Estimates, from a fitted model

ML-estimated band gap energy [eV]
GaSiAgTe4 (I-4, no. 82) 1.5
BSb0.988P0.012 1.4
YB(NbO4)2 4.3
AsSi0.2P0.8Pt 0.56
C2.94Cl0.06N4 3.3
SmFeO2.85S0.15 1.8
C222 Pb0.6Ba0.4Sm2Zr3O10 4.1
Y2Ge0.25P0.75I2 0.80
CsBSe2 2.9
Be3N1.7Te0.3 3.2
Cs2Cd0.15Hg5.85S7 1.6
Ga1.7Sc0.3S3 3.0
Cu3BiO0.8S2.2 1.3
Cd0.06Ca0.94F2 10.2
AgBi(VSe3)2 0.41
Lu2Ti3CuO10 2.5
RbSr2Ta3Se10 1.1
Na2Mn3(SeO3)4 4.1
CdSb2Si 1.0
La0.1MoTe1.9 0.29
SrCa2SnS4 (I222, no. 23) 2.4
Cs2RbInCl6 4.9
In2SiPbSe6 1.8
SrSi0.8Ge0.2O3 6.1